| Formula | Symmetry | Method | Result |
|---|---|---|---|
| Y<sub>4</sub>Pd<sub>12</sub>As | Im-3m, #229 | ML-DFT (r2SCAN) | imaginary part of the dielectric constant due to interband transitions at 5 eV 7.98 |
| Ti<sub>4</sub>IrPd | P4/mmm, #123 | ML-DFT (r2SCAN) | max. atomic-sphere spin moment m<sub>s</sub> 0.40 Bohr magnetons |
| Y<sub>5</sub>AuPt<sub>4</sub> | P4/mmm, #123 | ML-DFT (r2SCAN) | reflectance at a wavelength of 450 nm 30.4 % |
| AcInF<sub>6</sub> | Fm-3m, #225 | ML-DFT (r2SCAN) | α<sub>el</sub> 9.9 Å³ per formula unit |
| Sr<sub>2</sub>AgAu<sub>3</sub>Sn<sub>4</sub> | P-4m2, #115 | ML-DFT (r2SCAN) | unscreened plasma energy (minimum over polarisation directions) 4.56 eV |
| SrCaCuSn4Pt | Pmm2 | ML-DFT (r2SCAN) | spectral width of the indefinite-permittivity range 0.000 eV |
| MnIr<sub>7</sub> | Fm-3m, #225 | ML-DFT (r2SCAN) | imaginary part of the dielectric constant due to interband transitions at 1 eV 64 |
| FeCo<sub>3</sub>Ni<sub>12</sub> | P2<sub>1</sub>/m, #11 | ML-DFT (r2SCAN) | reflectance at a wavelength of 550 nm 66.8 % |